Estimated by a model fitted to DFT

With ML-predicted r²SCAN+rVV10, we obtain for RuO$_2$(110)/MnIr(101) a work of separation of 2.98 J/m².
With ML-predicted r²SCAN+rVV10, we obtain for Pt(110)/MgCu$_2$(110) a work of separation of 4.65 J/m².
Calculations on Pm-3n Nb3Te(111) on Cmcm BaPdS2(110) with ML-predicted r²SCAN+rVV10 (remark: this method failed a lab check: work of separation) yield a work of separation of 2.21 J/m².
Calculations on Ta$_2$Si(101)/TaON(100) with ML-predicted r²SCAN+rVV10 (remark: this method failed a lab check: work of separation) yield a work of separation of 2.48 J/m².
Calculations on Cu(110)/RbLaO$_2$(0001) with ML-predicted r²SCAN+rVV10 (remark: this method failed a lab check: work of separation) yield a work of separation of 0.44 J/m².
Calculations on Pm-3m HoRh(111) on R-3m GeSb2Te4(0001) with ML-predicted r²SCAN+rVV10 (remark: this method failed a lab check: work of separation) yield a work of separation of 1.99 J/m².
With ML-predicted r²SCAN+rVV10, we obtain for Fm-3m Cu(111) on Pnnm InS(010) (remark: this method failed a lab check: work of separation) a work of separation of 1.71 J/m².
Calculations on P63/mmc Be(0001) on I4/mcm V5Si3(101) with ML-predicted r²SCAN+rVV10 yield a work of separation of 3.3 J/m².
Calculations on Ta$_2$Si(101)/Cr$_5$B$_3$(112) with ML-predicted r²SCAN+rVV10 yield a work of separation of 5.19 J/m².
Calculations on CuAl(11$\bar{2}$)/Mn$_2$Au(103) with ML-predicted r²SCAN+rVV10 yield a work of separation of 2.52 J/m².
Calculations on P63/mmc Hf(10-10) on Fm-3m CeO2(111) with ML-predicted r²SCAN+rVV10 (remark: this method failed a lab check: work of separation) yield a work of separation of 2.9 J/m².
Calculations on MnPS$_3$(001)/Cu$_2$CdSiTe$_4$(103) with ML-predicted r²SCAN+rVV10 yield a work of separation of 0.2 J/m².
Calculations on Co$_2$Si(001)/Sr$_2$ZnN$_2$(001) with ML-predicted r²SCAN+rVV10 (remark: this method failed a lab check: work of separation) yield a work of separation of 2.1 J/m².
With ML-predicted r²SCAN+rVV10, we obtain for TbZn(110)/HfTe$_3$(001) a work of separation of 1.65 J/m².
With ML-predicted r²SCAN+rVV10, we obtain for LaPb$_3$(100)/In$_2$S$_3$(001) (remark: this method failed a lab check: work of separation) a work of separation of 1.14 J/m².
With ML-predicted r²SCAN+rVV10, we obtain for Pm-3m Ba3SnO(100) on Pm-3m ErMg(110) a work of separation of 1.39 J/m².
Calculations on Pm-3m LaCd(110) on Pm-3m NdCd(100) with ML-predicted r²SCAN+rVV10 yield a work of separation of 1.82 J/m².
With ML-predicted r²SCAN+rVV10, we obtain for Fm-3m Co(100) on F-43m InP(110) (remark: this method failed a lab check: work of separation) a work of separation of 2.49 J/m².
Calculations on a CuAu(101)/fluorite-structured ThO$_2$(111) stack with ML-predicted r²SCAN+rVV10 (remark: this method failed a lab check: a work of adhesion's change between two substrates) yield a work of separation of 0.78 J/m².
With ML-predicted r²SCAN+rVV10, we obtain for AlTi$_4$N$_3$(0001)/LuRh$_2$(111) a work of separation of 5.51 J/m².
Calculations on Pt(100)/RuAl(110) with ML-predicted r²SCAN+rVV10 yield a work of separation of 4.78 J/m².
With ML-predicted r²SCAN+rVV10, we obtain for Y$_4$C$_5$(010)/Cu$_2$GeS$_3$(010) (remark: this method failed a lab check: work of separation) a work of separation of 2.07 J/m².
Calculations on Ru$_7$B$_3$(10$\bar{1}$0)/MgCO$_3$(10$\bar{1}$4) with ML-predicted r²SCAN+rVV10 (remark: this method failed a lab check: work of separation) yield a work of separation of 0.97 J/m².
Calculations on Fd-3m ZnCr2O4(100) on Pnnm FeP2(101) with ML-predicted r²SCAN+rVV10 yield a work of separation of 2.01 J/m².